Hf2Ni12P7 in P-6, no. 174
functional: ML-r2SCAN meta-GGA
N(EF): 0.37 per eV per atom

CsMg4Al3 in P4/mmm, no. 123
functional: ML-r²SCAN+rVV10
N(EF): 0.38 per eV per atom